{"formula": "ErGa2/CdZnTe2(110) interface", "xc": "ML-r²SCAN", "γ_int [J m⁻²]": 0.3}